# Estimates from a network trained on simulations (not first-principles results)

Calculations on FeMn$_3$HfO$_7$ (Cm, monoclinic) with ML-r²SCAN+U yield a hole mass of 5 m_e.

With ML-HSE, we obtain for SnAl$_3$Rh$_6$La (P$\bar{6}$m2, hexagonal) an estimated band gap of 0.0 eV.

With ML-r²SCAN, we obtain for In$_6$Zn$_5$AlTi$_6$Zr$_6$ (I4/mmm, tetragonal) an estimated band gap of 0.0 eV.

Calculations on interstitial Ag in Ag2MoO4 (Pnma) with ML-HSE (remark: further charges may be stable) yield a transition level above valence band (+1/0) of 2.7 eV.

Calculations on Sc$_3$Sb$_2$P (P$\bar{3}$m1, trigonal) with ML-r²SCAN yield a shear modulus of 48 GPa.

Calculations on MoAg$_2$Ga$_2$Ba$_7$N$_5$ (C2/m, monoclinic) with ML-r²SCAN yield a resistivity at 300 K of 99 μΩ cm.

Calculations on the InF$_3$(01$\bar{1}$2)/BaSnO$_3$(110) interface, fit 2 with ML-r²SCAN+rVV10 with HSE06 band edges yield a valence offset (film less substrate) of -3.1 eV.

With an ML model of a dielectric-dependent hybrid+SOC, we obtain for the AgTaO$_3$/BaHf$_{0.25}$Ti$_{0.75}$O$_3$ heterojunction on a (001) SrTiO$_3$ substrate (remark: this method failed a lab check) an electron barrier from the first layer into the second of -0.3 eV.

Calculations on a (100) slab of Ta$_2$Bi$_4$O$_{11}$ (P$\bar{1}$, triclinic) (from the bulk band edges) with ML-r²SCAN yield an ionization potential of 5.9 eV.

Calculations on a (001) slab of Al$_2$Zn$_2$Sr (I4/mmm, tetragonal) with ML-r²SCAN yield a work function of 2.4 eV.

With ML-r²SCAN, we obtain for AlAu$_2$Ba (R$\bar{3}$m, rhombohedral) a plasma frequency of 5.3 eV.

Calculations on the YNi$_3$/GaAs(100) interface with ML-r²SCAN with HSE06 band edges (remark: this method failed a lab check) yield an electron barrier of 0.3 eV.

With ML-r²SCAN+rVV10 with HSE06 band edges, we obtain for Fm-3m NbN(100) on Fd-3m Bi2Sn2O7(110) (remark: this method failed a lab check) an electron barrier of 0.6 eV.

Calculations on the (001) surface of AgPd(SO4)2 (C2/m) (from the bulk band edges) with ML-r²SCAN yield an ionization potential of 5.8 eV.

Calculations on YSb$_5$Ir$_6$ (Cmmm, orthorhombic) with ML-r²SCAN yield a shear modulus of 53 GPa.

Calculations on BaSc$_2$Ge$_7$Mo$_2$ (P4mm, tetragonal) with ML-r²SCAN yield a shear modulus of 59 GPa.

With ML-r²SCAN, we obtain for ZrOs on CdTe(001) an interface energy of 0.6 J/m².

Calculations on a film of crystalline HfMoC$_2$ on a-Al$_2$O$_3$ with ML-r²SCAN (remark: a learned potential made the glass; this method failed a lab check) yield an effective work function of 3.9 eV.

Calculations on Sr$_2$Ta$_2$O$_7$(010) deposited on InGaP$_2$(001) [zincblende (100)] with ML-r²SCAN+rVV10 (remark: this method failed a lab check) yield a work of separation of 0.8 J/m².

Calculations on NaTiV4CrGaSe12 (Pc) with ML-r²SCAN yield a shear modulus of 23 GPa.

Calculations on the In$_{0.3125}$Ga$_{0.6875}$As$_{0.75}$Sb$_{0.25}$/CdS heterojunction on a (001) GaSb substrate with ML-HSE06+SOC (remark: this method failed a lab check) yield a hole barrier from the first layer into the second of 1.5 eV.

With ML-r²SCAN+rVV10, we obtain for a-Ta$_{0.57}$Ti$_{0.32}$Zr$_{0.11}$O$_{2.29}$ (remark: a learned potential made the glass) a Young's modulus of 102 GPa.

With ML-GW (G0W0 from r²SCAN), we obtain for xenon(II) bromide (XeBr$_2$) (P2$_1$/c, monoclinic) an estimated band gap of 3.6 eV.

With ML-r²SCAN+rVV10, we obtain for Lu$_2$RbCsBr$_8$ (R$\bar{3}$, rhombohedral) a mean electron mass of 1.3 electron masses.

With ML-HSE06 on a learned potential's paths, we obtain for Zn migration by the interstitial mechanism in Zn4SSe3 (C2/c) (charge: 2, path: the easiest) a migration barrier of 0.6 eV.

With ML-r²SCAN+U, we obtain for W$_2$Cu$_3$Fe$_6$O$_{18}$ (Pmc2$_1$, orthorhombic) an energy of formation of -1.6 eV per atom.

With an ML model of the study of adsorption in HSE06 (starting from r²SCAN+rVV10's structures), we obtain for the (11-21) surface of ScMgTl (P-62m) an adsorption energy of S by HSE06 of -3.1 eV.

With ML-r²SCAN, we obtain for InNa$_3$GeO$_5$ (Amm2, orthorhombic) an estimated band gap of 2.8 eV.

Calculations on Ti$_5$CaSr$_2$Cu$_2$O$_{15}$ (Pm, monoclinic) with ML-r²SCAN yield a mean lattice thermal conductivity with one isotope of each element at 300 K by the Boltzmann equation in r2SCAN of 2.6 W/(m K).

With ML-r²SCAN+rVV10, we obtain for Rh$_2$Pt$_2$Mg$_{11}$Ca$_5$ (P4/mmm, tetragonal) a bulk modulus of 45 GPa.

With ML-HSE, we obtain for the (011) surface of Ba3Ca4Te7 (Immm) (from the bulk band edges) an ionization potential of 4.7 eV.

Calculations on Cu$_2$Al$_2$Na$_{13}$K$_3$As$_8$ (P2$_1$2$_1$2$_1$, orthorhombic) (temperature: 300) with ML-r²SCAN+rVV10 yield a mean lattice thermal conductivity with one isotope of each element at 300 K by the Boltzmann equation in r2SCAN of 0.7 W/(m K).